Formula, Space group, System, Functional, Remark, Formation energy with Fermi level in mid gap [eV]
yttrium disilicate, C2/m, "P on the Si site (P_Si), at the allowed chemical potentials that minimize its formation energy", ML-r2SCAN with HSE06 band edges, further charges may be stable, -0.01